formula  space group  theory  combined IR intensity of all vibrational modes [km/mol]
KBr2  Pnna  ML-r²SCAN+rVV10 and r²SCAN  214
NiSn₂Te₃O₉  C2, No. 5  ML-r²SCAN and HSE06  10895
LaSc₂Cd₂GaSe₄S₄  P1, No. 1  ML-r²SCAN  5772
Al₂Se₂S  R-3m, No. 166  ML-r²SCAN+rVV10 and r²SCAN  2633
AgGaO2  R-3m  ML-r²SCAN  2364
CuBe₂GaSe₄  I-42m, No. 121  ML-r²SCAN  2723
Li₂Ca₂Si₅O₁₃  P-1, No. 2  ML-r²SCAN+rVV10 and r²SCAN  14876
SiSn₃Se₈  P6/m, No. 175  ML-r²SCAN+rVV10 and r²SCAN  3353